Predictions of a model fitted to DFT for known or invented materials

We ran ML-HSE06+SOC on the ZnCdSe (Zn content 31.25%)/InGaP (In content 87.5%) interface (substrate: GaAs(110)) (remark: this method failed a lab check) and found that its CBO (second layer relative to the first layer) is 0.3 eV.
We ran ML-r2SCAN with hybrid band edges on a film of amorphous Si₀.₉Ba₀.₁O₁.₉ on GaSb (remark: a learned potential made the glass; this method failed a lab check) and found that its conduction band offset (CBO, the insulator relative to the semiconductor) is 3.4 eV.
When a Sc₂Si₂O₇(11-3) slab [C2/m] (from the bulk band edges) is calculated with ML-HSE06 hybrid DFT, the ionization energy is 8.8 eV.
When manganese dissolved at low concentration in Mg [Fm-3m] is calculated with ML-r2SCAN meta-GGA, the enthalpy of solution from the pure element is 0.4 eV.
When non-crystalline Al₂O₃–ZrO₂–BaO (32.5 mol% Al₂O₃, 54.3 mol% ZrO₂, 13.2 mol% BaO) is calculated with ML-r2SCAN+rVV10 (remark: a learned potential made the glass), the E is 120 GPa.
We ran ML-HSE06 hybrid DFT on Ca₂₄YSc₃Se₃₂ [Fmmm] and found that its predicted band gap is 0.8 eV.
When C12H8IN3 [P-1] is calculated with ML-r2SCAN and r2SCAN+rVV10, the low-frequency dielectric constant is 4.2.
When W_Te in CaW₂TeO₉ [P2₁] is calculated with ML-r2SCAN with HSE06 band edges (remark: further charges may be stable), the trap level Et − Ev (+/0) is 3.6 eV.
When a double perovskite NaLa₂OsO₆(010) slab (from the bulk band edges) is calculated with ML-HSE06 hybrid DFT, the ionization energy is 5.6 eV.
When BaSr2CaC4O12 [Pa-3] is calculated with ML-r2SCAN meta-GGA, the mh* is 8 mₑ.
When Ba₃SrCa₄Mg₄O₁₂ [C2/m] (at 300 K) is calculated with ML-r2SCAN meta-GGA, the isotopically pure lattice thermal conductivity is 3.1 W/(m K).
When Sr₃CaAs₂S [Immm] is calculated with ML-r2SCAN+rVV10, the modulus of rigidity (G) is 28 GPa.
When Ga3Ti on amorphous HfO2 is calculated with ML-r2SCAN meta-GGA (remark: a learned potential made the glass), the work per unit area to separate the interface without relaxation is 1.2 J/m^2.
When BeGe₂P₂ [P-4] is calculated with ML-HSE06 hybrid DFT, the predicted band gap is 1.1 eV.
We ran ML-r2SCAN+rVV10 on non-crystalline Si₂₄P₆₆H₁₀ (at.%, 2.766 g/cm3) (remark: a learned potential made the glass) and found that its E is 114 GPa.
When K_Cu in KCu₂GaO₄ [I-42m] is calculated with ML-r2SCAN with HSE06 band edges (remark: further charges may be stable), the trap level Et − Ev (0/-) is 2.0 eV.